# Output of a DFT surrogate (not first-principles results)

With ML-r2SCAN, quasi-harmonic to first order, we obtain for ordered Ba₀.₂₅Ca₀.₇₅O (Pm-3m, cubic) a mean linear thermal expansion coefficient at 300 K from r2SCAN of 15.5 ×10⁻⁶ K⁻¹.

Calculations on Sr₂SiS₄ (P2₁/c, monoclinic) with ML-r2SCAN, quasi-harmonic to first order yield a mean linear thermal expansion coefficient at 300 K from r2SCAN of 16.9 ×10⁻⁶ K⁻¹.

With ML-r²SCAN, we obtain for SrSc₃Ga₃Ge₉ (Pm-3m, cubic) a mean linear CTE at 300 K of 18.1 ×10⁻⁶ K⁻¹.

Calculations on weberite-type Ho₃TaO₇ with ML-r²SCAN yield a mean linear CTE at 300 K of 4.3 ×10⁻⁶ K⁻¹.

With ML-r2SCAN, quasi-harmonic to first order, we obtain for Ba₂CuGe (R3m, rhombohedral) a mean linear thermal expansion coefficient at 300 K from r2SCAN of 18.1 ×10⁻⁶ K⁻¹.

Calculations on Si₂GeIr₉ (Fm-3m, cubic) with ML-r²SCAN yield a mean linear CTE at 300 K of 7.9 ×10⁻⁶ K⁻¹.

With ML-r²SCAN, we obtain for Rh₂Al₃ (P-3m1, trigonal) a mean linear CTE at 300 K of 8.8 ×10⁻⁶ K⁻¹.

With ML-r2SCAN, quasi-harmonic to first order, we obtain for CaPdAlO₂ (I-4m2, tetragonal) a mean linear thermal expansion coefficient at 300 K from r2SCAN of 11.1 ×10⁻⁶ K⁻¹.

With ML-r2SCAN, quasi-harmonic to first order, we obtain for HfTiNb₂Al₃ (Cmmm, orthorhombic) a mean linear thermal expansion coefficient at 300 K from r2SCAN of 7.7 ×10⁻⁶ K⁻¹.

Calculations on La₃Y₃Hg₃GeS₉O₄ (P2/m, monoclinic) with ML-r²SCAN yield a mean linear CTE at 300 K of 10.9 ×10⁻⁶ K⁻¹.

Calculations on SrPd₂In (P6₃/mmc, hexagonal) with ML-r2SCAN, quasi-harmonic to first order yield a mean linear thermal expansion coefficient at 300 K from r2SCAN of 16.1 ×10⁻⁶ K⁻¹.

With ML-r²SCAN, we obtain for Hf₃InN₄ (Pm-3m, cubic) a mean linear CTE at 300 K of 9.3 ×10⁻⁶ K⁻¹.

With ML-r²SCAN, we obtain for PbSe₂O₅ (P2₁/c, monoclinic) a mean linear CTE at 300 K of 17.1 ×10⁻⁶ K⁻¹.

With ML-r2SCAN+rVV10, quasi-harmonic to first order, we obtain for Zn4Te3S (P-43m) a mean linear thermal expansion coefficient at 300 K from r2SCAN of 8.0 ×10⁻⁶ K⁻¹.

Calculations on La₁₂AlFe₃Si₄ (P-1, triclinic) with ML-r2SCAN, quasi-harmonic to first order yield a mean linear thermal expansion coefficient at 300 K from r2SCAN of 9.6 ×10⁻⁶ K⁻¹.

Calculations on LiN₃ (Amm2, orthorhombic) with ML-r2SCAN, quasi-harmonic to first order yield a mean linear thermal expansion coefficient at 300 K from r2SCAN of 38.4 ×10⁻⁶ K⁻¹.

With ML-r2SCAN, quasi-harmonic to first order, we obtain for Ca₂Ni₄GaSn₃ (P-4m2, tetragonal) a mean linear thermal expansion coefficient at 300 K from r2SCAN of 14.4 ×10⁻⁶ K⁻¹.

With ML-r²SCAN, we obtain for Bi2Sn3O9 (P63/m) a mean linear CTE at 300 K of 3.8 ×10⁻⁶ K⁻¹.

With ML-r²SCAN, we obtain for orthorhombic CdP₂ a mean linear CTE at 300 K of 6.8 ×10⁻⁶ K⁻¹.

With ML-r2SCAN+rVV10, we obtain for ZnAs₂ (I4₁22, tetragonal) a mean linear CTE at 300 K of 9.7 ×10⁻⁶ K⁻¹.

Calculations on ScSe (P-6m2, hexagonal) with ML-r2SCAN+rVV10, quasi-harmonic to first order yield a mean linear thermal expansion coefficient at 300 K from r2SCAN of 11.6 ×10⁻⁶ K⁻¹.

Calculations on LaVO₄ (C2/m, monoclinic) with ML-r2SCAN, quasi-harmonic to first order yield a mean linear thermal expansion coefficient at 300 K from r2SCAN of 3.8 ×10⁻⁶ K⁻¹.

Calculations on CdAl₂S₄ (I-4, tetragonal) with ML-r2SCAN+rVV10 yield a mean linear CTE at 300 K of 6.4 ×10⁻⁶ K⁻¹.

With ML-r²SCAN, we obtain for Y₂Bi₄O₈Te (P4₂/mcm, tetragonal) a mean linear CTE at 300 K of 11.1 ×10⁻⁶ K⁻¹.